{"formula": "AlTl2Te2AuBr12", "sg": "P312", "xc": "ML-r2SCAN shifted to the HSE06 gap+SOC", "optical absorption edge at 10 μm⁻¹ (direct transitions only) [eV]": 2.24}
{"formula": "triclinic C15H12N4O4", "sg": "P-1, #2", "xc": "ML-r2SCAN shifted to the HSE06 gap+SOC", "optical absorption edge at 10 μm⁻¹ (direct transitions only) [eV]": 3.14}
{"formula": "cubic Ba4 Hf1 P4", "sg": "P-43n, #218", "xc": "ML-r2SCAN+rVV10 shifted to the HSE06 gap", "optical absorption edge at 10 μm⁻¹ (direct transitions only) [eV]": 2.16}
{"formula": "monoclinic Bi6 Mg1 O16 W2", "sg": "C2, #5", "xc": "ML-r2SCAN shifted to the HSE06 gap", "optical absorption edge at 10 μm⁻¹ (direct transitions only) [eV]": 4.52}
{"formula": "tetragonal B1 Ga3 Na6 S12 Tb2", "sg": "I4mm, #107", "xc": "ML-r2SCAN shifted to the HSE06 gap", "optical absorption edge at 10 μm⁻¹ (direct transitions only) [eV]": 4.24}
{"formula": "orthorhombic C6H14Br4N4", "sg": "Pnnm, #58", "xc": "ML-r2SCAN+rVV10 shifted to the HSE06 gap", "optical absorption edge at 10 μm⁻¹ (direct transitions only) [eV]": 3.90}
{"formula": "orthorhombic La3 Sb1 Se4 Sr1", "sg": "Cmc2_1, #36", "xc": "ML-r2SCAN shifted to the HSE06 gap", "optical absorption edge at 10 μm⁻¹ (direct transitions only) [eV]": 2.01}
{"formula": "monoclinic F6 Ir1 Ra1", "sg": "C2/m, #12", "xc": "ML-r2SCAN shifted to the HSE06 gap", "optical absorption edge at 10 μm⁻¹ (direct transitions only) [eV]": 4.67}
{"formula": "triclinic Ca6 Eu1 I24 Pa3 Sn2", "sg": "P1, #1", "xc": "ML-r2SCAN+rVV10 shifted to the HSE06 gap", "optical absorption edge at 10 μm⁻¹ (direct transitions only) [eV]": 4.05}
{"formula": "orthorhombic Cu6 F32 K11 Mg3 Y1", "sg": "Pnma, #62", "xc": "ML-r2SCAN shifted to the HSE06 gap", "optical absorption edge at 10 μm⁻¹ (direct transitions only) [eV]": 5.35}
{"formula": "trigonal Cl2 N1 P1 Si2", "sg": "P3, #143", "xc": "ML-r2SCAN shifted to the HSE06 gap", "optical absorption edge at 10 μm⁻¹ (direct transitions only) [eV]": 5.18}
{"formula": "orthorhombic Cu1 I1 P4 Se3", "sg": "Cmce, #64", "xc": "ML-r2SCAN+rVV10 shifted to the HSE06 gap", "optical absorption edge at 10 μm⁻¹ (direct transitions only) [eV]": 2.85}
{"formula": "orthorhombic Nb5 O16 Pb3", "sg": "Pnma, #62", "xc": "ML-r2SCAN+U shifted to the HSE06 gap", "optical absorption edge at 10 μm⁻¹ (direct transitions only) [eV]": 1.69}
{"formula": "triclinic Ag2 O7 Se2", "sg": "P-1, #2", "xc": "ML-r2SCAN shifted to the HSE06 gap", "optical absorption edge at 10 μm⁻¹ (direct transitions only) [eV]": 4.40}
{"formula": "C36H30Br2MnO2P2", "sg": "P1", "xc": "ML-r2SCAN+rVV10 shifted to the HSE06 gap", "optical absorption edge at 10 μm⁻¹ (direct transitions only) [eV]": 5.11}
{"formula": "orthorhombic As3 Cs2", "sg": "Fmmm, #69", "xc": "ML-r2SCAN+rVV10 shifted to the HSE06 gap", "optical absorption edge at 10 μm⁻¹ (direct transitions only) [eV]": 1.60}
{"formula": "monoclinic Ce1 K2 Pu1 Se4", "sg": "P2/m, #10", "xc": "ML-r2SCAN+rVV10 shifted to the HSE06 gap", "optical absorption edge at 10 μm⁻¹ (direct transitions only) [eV]": 3.88}
{"formula": "monoclinic C2H10O3Se", "sg": "P2_1/c, #14", "xc": "ML-r2SCAN+rVV10 shifted to the HSE06 gap", "optical absorption edge at 10 μm⁻¹ (direct transitions only) [eV]": 6.28}
{"formula": "orthorhombic B11 Ge1 Na1 Si2", "sg": "Cmcm, #63", "xc": "ML-r2SCAN+rVV10 shifted to the HSE06 gap", "optical absorption edge at 10 μm⁻¹ (direct transitions only) [eV]": 3.76}
{"formula": "trigonal As1 Br1 O5 Rb6", "sg": "P321, #150", "xc": "ML-r2SCAN+rVV10 shifted to the HSE06 gap", "optical absorption edge at 10 μm⁻¹ (direct transitions only) [eV]": 5.03}
{"formula": "orthorhombic Ga2 H1 Mo2 O11 Rb3", "sg": "Pnma, #62", "xc": "ML-r2SCAN shifted to the HSE06 gap", "optical absorption edge at 10 μm⁻¹ (direct transitions only) [eV]": 5.80}
{"formula": "orthorhombic Br11 Ge6 O1", "sg": "Amm2, #38", "xc": "ML-r2SCAN+U shifted to the HSE06 gap", "optical absorption edge at 10 μm⁻¹ (direct transitions only) [eV]": 2.66}
{"formula": "orthorhombic Fr1 Gd1 Se3 Zn1", "sg": "Cmcm, #63", "xc": "ML-r2SCAN+rVV10 shifted to the HSE06 gap", "optical absorption edge at 10 μm⁻¹ (direct transitions only) [eV]": 3.67}
{"formula": "Nb2TeBr3", "sg": "C2/m", "xc": "ML-r2SCAN shifted to the HSE06 gap", "optical absorption edge at 10 μm⁻¹ (direct transitions only) [eV]": 1.37}